Predictions of a model fitted to DFT for possibly hypothetical materials:

Crystal, Space group, Theory, Hole mass [m_e]
trigonal In2Mg2Te2S3, "P-3m1, no. 164", ML-r²SCAN+rVV10, 1.18
triclinic C14H17N3O3, "P-1, no. 2", ML-r²SCAN+rVV10, 9.9
La3AuSnS7, P63, ML-r2SCAN, 1.43
K2Rb2AuCl3, P-1, ML-r²SCAN+rVV10, 4.4
Zn2Sn3S8, R-3m, ML-r²SCAN+rVV10, 1.08
triclinic Sn8TlSr2Cs2I16Cl7, "P1, no. 1", ML-r²SCAN+rVV10, 0.58
orthorhombic Zn2BaSi2O7, "Cmcm, no. 63", ML-r2SCAN, 3.5
monoclinic NbP2NCl12, "C2/c, no. 15", ML-r²SCAN+rVV10, 9.6
Ca2GaMoO6, P21/c, ML-r²SCAN+U, 6.2
orthorhombic C3H9Cl3GaSb, "Pnma, no. 62", ML-r²SCAN+rVV10, 4.7
triclinic AsBr3F6, "P-1, no. 2", ML-r²SCAN+rVV10, 6.1
tetragonal Tm2PbSe4, "I-42d, no. 122", ML-r²SCAN+rVV10, 0.85
SrMnCl4, I41/a, ML-r²SCAN+U+rVV10, 7.0
CaTi4O6, P21/m, ML-r²SCAN+U, 3.4
Na2NbPN4, I-4, ML-r2SCAN, 2.13
orthorhombic RbCaVO4·6H2O, "Pmn2_1, no. 31", ML-r²SCAN+rVV10, 17.1